* Mg6Ti4Sn5Au15 (Pma2): ML-r2SCAN meta-GGA shear modulus 30 GPa
* Ca2AlTeO6 (P21/c): ML-r2SCAN+U shear modulus 89 GPa
* AgCdGaS3 (Cm): ML-r2SCAN meta-GGA shear modulus 18 GPa
* Si6H11N3O3 (P21): ML-r2SCAN+rVV10 shear modulus 8 GPa
* Ag7Cu4Tc6O21 (P2/c): ML-r2SCAN+U shear modulus 35 GPa
* La2ReB6 (Pbam): ML-r2SCAN meta-GGA shear modulus 146 GPa
* Sr3B2O6 (P-1): ML-r2SCAN+U shear modulus 32 GPa
* Al6Sb4Te3 (Imm2): ML-r2SCAN+rVV10 shear modulus 24 GPa